Note: every value here is a machine-learned estimate of the named method's result; none was calculated or measured. Some random noise has been added.

According to ML-estimated r2SCAN, the interface segregation energy (referenced to the dopant inside the semiconductor, negative if the best interface site attracts it) for the In/Si(110) heterointerface hosting Ru at an interstitial site (remark: an idealized interface) equals about -2.0 eV.
The value we adopt for the ML-estimated HSE06 neutral complex binding energy of Fe at an interstitial site next to a single B atom replacing Ge in SiGe is about 1.2 eV.
The defect-pair binding energy for the nearest-neighbour configuration of the Hf vacancy and the B_Hf substitutional defect in polar orthorhombic HfO2 (remark: all defects neutral), according to ML-estimated HSE06, is -0.1 eV.
We report the ML-estimated HSE06 attachment energy (one extra neutral interstitial joining a neutral cluster, positive if bound) for the complex formed when an extra Al atom between lattice sites joins the SeV cluster in Ge as 4.8 eV.
Going by ML-estimated r2SCAN, the best-site segregation energy (interface minus semiconductor interior) for interstitial Fe at the V3Pd (relaxed from COD 1523039)/Si(111) interface (remark: an idealized interface) should be -2.3 eV.
Q: What is the ML-estimated r2SCAN work of separation after relaxation for the Cu(111)/N-ended tungsten carbide-type TaN(10-12) junction incorporating N at an areal density of 3.9 nm^-2 (remark: not checked against measurements)? A: about 1.2 J/m2.
ML-estimated r2SCAN segregation energy (energy change on moving the dopant from inside the semiconductor to its most stable interface site) for the Er/Si(110) heterointerface hosting a single Zr interstitial (remark: an idealized interface): about -2.6 eV.
ML-estimated HSE06 | an interstitial Li atom and Sn occupying one Ge site side by side in SiGe, ordered as zinc blende (the real alloy is random) | pair binding energy (energy of the isolated neutral defects minus that of the neutral pair) | 0.52 eV
In the case of the nearest-neighbour configuration of one Sn atom in place of a host Ti atom and S on the O sublattice in TiO2 (P42/mnm), the pairing energy (isolated neutral defects minus neutral pair, positive if bound) from ML-estimated HSE06 is 0.5 eV.
